Formula, Space group, Functional, High-frequency dielectric constant ε_∞
Li2ZnGeS4, #82, ML-HSE06, 4.47
NaAuF4 (sodium tetrafluoroaurate(III)), #140, ML-HSE06, 2.39
V(O2)F3, Cmcm, ML-r2SCAN+U and HSE06, 2.62
cadmium rhodium sulfide CdRh2S4, #227, ML-HSE06, 9.6